Neural-network predictions for real and hypothetical materials (not first-principles results).

- amorphous Sn38In35Si21Hf6 oxide: ML-r2SCAN+rVV10 (remark: a learned potential made the glass) formation energy -2.13 eV/atom
- TaMoN/3C-SiC (110): ML-r²SCAN interface energy 0.93 J/m²
- In0.75Ga0.25As0.8125Sb0.1875/In0.1875Ga0.8125As0.0625P0.125Sb0.8125 heterojunction grown on InAs(001): ML-HSE06 + SOC (remark: this method failed a lab check) hole barrier from the first layer into the second -0.32 eV
- Y3Ge4 (001) grown on MoSe2 (0001): ML-r2SCAN+rVV10 (remark: this method failed a lab check) work of separation 0.74 J/m²
- Au(111) on YOF(0001) (rhombohedral oxyfluoride structure): ML-r2SCAN+rVV10 with HSE06 band edges electron barrier 4.05 eV
- P63/mmc Co(10-11) on C2/m Ni3Sn4(001), fit 2: ML-r2SCAN+rVV10 (remark: this method failed a lab check) work of separation 3.02 J/m²
- NbSe2/1L-α-In2Se3 (octahedral In down) contact: ML-r2SCAN+rVV10 with HSE06 band edges (remark: this method failed a lab check) electron barrier 0.34 eV
- NiGa/GaN (0001): ML-r²SCAN interface energy 1.42 J/m²